Rough figures, taken from calculations and perturbed at random.

For Rh2Ge on a Ge(111) substrate, the Φ_Bn at the approximate r²SCAN with HSE06 band edges level of theory is about 0.57 eV.
Using approximate PBE0, we find that the binding energy of the complex for (Si(Y)-Zr(Y))^{+2} from Si(Y)^{+1} + Zr(Y)^{+1} (energy released on pairing) for Si on Y's site next to Zr on Y's site in cubic Y2O3 (Ia-3) is 0.0 eV.
For interstitial C diffusion in orthorhombic YF3 (Pnma, 2- charge state, unpaired electrons: 2), approximate r2SCAN meta-GGA gives the upper bound for the barrier height of long-range 3-D migration as about 1.47 eV.
The valence-band offset (Ge minus Si) for the interface of Ge on Si(001), according to approximate r2SCAN meta-GGA, is 0.8 eV.
Within approximate r2SCAN meta-GGA, the upper bound for the barrier height of long-range 3-D migration for vacancy-mediated Si diffusion on the Al sublattice in wurtzite AlN (P63mc, 2- charge state) comes to about 3.84 eV.
In the approximate HSE06 + spin-orbit coupling description of B_Si at the a-Pt0.50Si0.50/Si contact (sample 2, plane 1, site 1, neighbours: 2 Pt, 2 Si), the change in electron barrier height (ΔΦ_B,n) is about 0.0 eV.
The approximate HSE06 hybrid DFT number for the binding energy of the complex for E_F = E_v + E_g/2 (energy released on pairing) of the complex formed by a Be atom occupying a B lattice site and a C atom occupying an As lattice site in c-BAs is 0.3 eV.
For a system consisting of Se in a void on the film side of the a-Ti0.50Si0.50/Si interface (sample 1, site 2, coordinated by 2 Ti and 6 Si), the approximate r²SCAN (VASP, relaxed, cutoff ev: 420, datasets: semicore) change in electron barrier height (ΔΦ_B,n) is about 0.17 eV.
The approximate HSE06 + spin-orbit coupling value of the valence-band offset (first layer minus the second layer) for In0.0625Al0.9375As/In0.5Al0.5P on GaAs(110) is 0.29 eV.
The approximate r2SCAN meta-GGA number for the upper bound for the barrier height of long-range 3-D migration of interstitial N diffusion in monoclinic HfO2 (P21/c, 3- charge state) (remark: The r2SCAN search in 96 sites also met a path whose top is at only about 1.3 eV) is 3.02 eV.
